Rough figures, taken from calculations and perturbed at random

With approximate hybrid DFT (HSE06), we obtain for the complex formed by substitutional P on the C site and substitutional S on the C site in 4H-SiC a (3+/2+) defect level below the bottom of the conduction band of 0.78 eV.
Calculations on Hf on Si's site next to interstitial O in α-quartz SiO2 [P3221] with approximate hybrid DFT (HSE06) yield a pair binding energy for EF = Ev + Eg/2 (isolated defects minus complex) of 0.51 eV.
With approximate hybrid DFT (HSE06), we obtain for the complex formed by a Ga monovacancy and a N monovacancy in hexagonal GaN a pair binding energy for EF = Ev + Eg/2 (isolated defects minus complex) of 2.3 eV.
With approximate hybrid DFT (HSE06), we obtain for the complex formed by substitutional Al on the Zn site and substitutional Si on the Zn site in B4 ZnO a pair binding energy for neutral defects (isolated defects minus complex) of -1.24 eV.
Calculations on C on O's site next to interstitial H in HfZrO4 [Pc] (an ordered alloy) with approximate hybrid DFT (HSE06) yield a pair binding energy for C_{O}× + H_{i}• -> (C_{O}-H_{i})• (isolated defects minus complex) of 1.57 eV.
With approximate hybrid DFT (HSE06), we obtain for the complex formed by H at an interstitial site and interstitial O in A-La2O3 (remark: the host may rearrange around O_i(+2)) a pair binding energy for Fermi level at the host's own trapped hole's level (isolated defects minus complex) of -0.85 eV.
With approximate hybrid DFT (HSE06), we obtain for the complex formed by substitutional Mg on the Hf site and substitutional Sr on the Hf site in ferroelectric orthorhombic HfO2 a pair binding energy for n-type limit, EF = Ec (isolated defects minus complex) of -0.1 eV.
Calculations on the complex formed by a Ga monovacancy and H at an interstitial site in monoclinic Ga2O3 with approximate hybrid DFT (HSE06) (remark: the host may rearrange around v_Ga–H_i(+1); v_Ga–H_i can rearrange into a lower defect) yield a (+/−) defect level above the top of the valence band of 1.47 eV.